Machine-learning estimates, not calculations

When migration of the bismuth interstitial in GaN (gallium nitride) (q=+1) is calculated with surrogate r2SCAN, the migration barrier is 1.4 eV.
When migration of the phosphorus interstitial in 4H-SiC (space group P6₃mc, No. 186) (q=+1) is calculated with ML-HSE06, the migration barrier is 1.49 eV.
We ran surrogate HSE06 on the complex formed by an interstitial vanadium atom and nitrogen incorporated on the oxygen sublattice in monoclinic ZrO₂ (space group P2₁/c, No. 14) (remark: shallow levels aren't counted) and found that its transition level above valence band (-1/-2) is 5 eV.
We ran estimated HSE06 on the Mnᵢ–Gaᵢ pair in β-Ga₂O₃ and found that its binding energy (positive if they attract) (Ga_i(+3) + Mn_i(0) → Ga_i–Mn_i(+3)) is 0.44 eV.